Surrogate-model predictions for materials that may not exist (not first-principles results)

| Crystal | Space group | Method | Interband ε2 (0.5 eV) |
|---|---|---|---|
| orthorhombic Au₃Zn₂Be₄Mg₉ | Cmc2₁, orthorhombic | ML-r²SCAN | 126 |
| rhombohedral Zn₂Mg₂Y₂La | R-3m, rhombohedral | ML-r²SCAN | 53 |
| monoclinic Zn₆Au₂Ti | C2/m, monoclinic | ML-r²SCAN | 60 |
| hexagonal In₃Mg₆Ca₂ | P-62m, hexagonal | ML-r²SCAN | 84 |
| trigonal GaTi₅TaSc₃ | P-3m1, trigonal | ML-r²SCAN | 75 |
| tetragonal Ag₃ZnPt₄La₂ | P-4m2, tetragonal | ML-r²SCAN | 65 |
| orthorhombic AlGaSnCa | Amm2, orthorhombic | ML-r²SCAN | 44.5 |
| hexagonal LiSb₃Sn₄ | P6₃mc, hexagonal | ML-r²SCAN | 7.1 |
| cubic V₃SrBa₄O₁₂ | Im-3m, cubic | ML-r²SCAN | 0.55 |
| Pa6VAs2 | P-62m | ML-r²SCAN | 126 |
| monoclinic Cu₅Pt | C2/m, monoclinic | ML-r²SCAN | 54 |
| tetragonal Ga₇NiSr₂ | P-4m2, tetragonal | ML-r²SCAN | 64 |